Estimates for ideal, clean interfaces

| Crystal | Functional | Remark | Result |
|---|---|---|---|
| Pm-3m MgPd(110) on Fm-3m Ar(110) | ML-predicted r2SCAN+rVV10 | this method failed a lab check: work of separation | work of separation per unit area 0.17 J m-2 |
| Pd$_4$Se(110)/Sb$_2$Te(0001) junction | ML-predicted r2SCAN+rVV10 | - | work of separation per unit area 2.13 J m-2 |
| CaSe(100)/SrF$_2$(111) junction | ML-predicted r2SCAN+rVV10 | - | work of separation per unit area 0.45 J m-2 |
| Fm-3m Au(111) on Pm-3m Ni3Si(100) | ML-predicted r2SCAN+rVV10 | - | work of separation per unit area 3.5 J m-2 |
| PdTe(10-10)/NbIr$_3$(100) junction | ML-predicted r2SCAN+rVV10 | - | work of separation per unit area 3 J m-2 |
| Pnnm CrB4(001) on P63/mmc Zr(0001) | ML-predicted r2SCAN+rVV10 | - | work of separation per unit area 4.24 J m-2 |
| NbRu(101)/AlTaO$_4$(010) junction | ML-predicted r2SCAN+rVV10 | this method failed a lab check: work of separation | work of separation per unit area 2.37 J m-2 |
| Fm-3m Yb(100) on P4/mbm Nb3B2(110) | ML-predicted r2SCAN+rVV10 | - | work of separation per unit area 2.75 J m-2 |
| Hf$_2$Te(001)/YMg(100) junction | ML-predicted r2SCAN+rVV10 | - | work of separation per unit area 1.66 J m-2 |
| PtCoO$_2$(01-12)/RbLaSe$_2$(10-14) junction | ML-predicted r2SCAN+rVV10 | this method failed a lab check: work of separation | work of separation per unit area 0.89 J m-2 |
| ScS(100)/Cr$_5$B$_3$(001) junction | ML-predicted r2SCAN+rVV10 | - | work of separation per unit area 3.25 J m-2 |
| TiW(100) [bcc (100)]/Ge(100) junction | ML-predicted r2SCAN+rVV10 | this method failed a lab check: work of separation | work of separation per unit area 3.4 J m-2 |
| TaAs(001)/ZrH$_2$(101) junction | ML-predicted r2SCAN+rVV10 | - | work of separation per unit area 3.04 J m-2 |
| Fm-3m TiC(100) on P4/mmm NbRu(101) | ML-predicted r2SCAN+rVV10 | - | work of separation per unit area 3.86 J m-2 |
| LaH$_2$(111)/Ba$_5$Ta$_4$O$_{15}$(0001) junction | ML-predicted r2SCAN+rVV10 | this method failed a lab check: work of separation | work of separation per unit area 0.67 J m-2 |
| Pnma Pt2Ge3(100) on Pm-3m MgAu(110) | ML-predicted r2SCAN+rVV10 | - | work of separation per unit area 2.1 J m-2 |
| MgF$_2$(101)/BaMg$_2$As$_2$(10-11) junction | ML-predicted r2SCAN+rVV10 | - | work of separation per unit area 0.6 J m-2 |
| Cd(0001) coating on CeO$_2$(111) | ML-predicted r2SCAN+rVV10 | this method failed a lab check: a work of adhesion's change between two substrates | interface separation energy 0.79 J m-2 |
| Fm-3m Ir2P(111) on R-3c CaCO3(0001) | ML-predicted r2SCAN+rVV10 | this method failed a lab check: work of separation | work of separation per unit area 0.58 J m-2 |
| BaAl$_2$Te$_4$(100)/ScPO$_4$(100) junction | ML-predicted r2SCAN+rVV10 | - | work of separation per unit area 0.2 J m-2 |
| SnTe(110)/La$_2$Hf$_2$O$_7$(110) junction | ML-predicted r2SCAN+rVV10 | - | work of separation per unit area 0.48 J m-2 |
| PrCd(100)/SiTe$_2$(01-11) junction | ML-predicted r2SCAN+rVV10 | - | work of separation per unit area 2.46 J m-2 |
| Nb(110) coating on K-terminated KMgF$_3$(001) | ML-predicted r2SCAN+rVV10 | this method failed a lab check: a work of adhesion's change between two substrates | interface separation energy 0.34 J m-2 |
| AlInP$_2$(100) [zincblende (110)]/AgCoO$_2$(10-10) junction | ML-predicted r2SCAN+rVV10 | - | work of separation per unit area 1.46 J m-2 |
| Ho(10-11)/BaHI(001) junction | ML-predicted r2SCAN+rVV10 | this method failed a lab check: work of separation | work of separation per unit area 0.54 J m-2 |
| P63/mmc Ti3SiC2(0001) on P312 SrGeTeO6(11-20) | ML-predicted r2SCAN+rVV10 | this method failed a lab check: work of separation | work of separation per unit area 5.43 J m-2 |
| ZrC(100)/ZnSnAs$_2$(110) junction | ML-predicted r2SCAN+rVV10 | this method failed a lab check: work of separation | work of separation per unit area 1.03 J m-2 |
| Nb$_5$Te$_4$(100)/Sr$_3$SiO(100) junction | ML-predicted r2SCAN+rVV10 | this method failed a lab check: work of separation | work of separation per unit area 0.66 J m-2 |
| Pm-3m CsCl(100) on P4mm PbTiO3(100) | ML-predicted r2SCAN+rVV10 | - | work of separation per unit area 0.57 J m-2 |
| LaCuO$_3$(10-14)/LaPt$_2$(110) junction | ML-predicted r2SCAN+rVV10 | - | work of separation per unit area 3.91 J m-2 |
| Ni$_3$N(0001)/Co$_2$MnSi(111) junction | ML-predicted r2SCAN+rVV10 | - | work of separation per unit area 4.24 J m-2 |
| R-3m Bi2Te3(0001) on P4/nmm WO3(001) | ML-predicted r2SCAN+rVV10 | - | work of separation per unit area 0.24 J m-2 |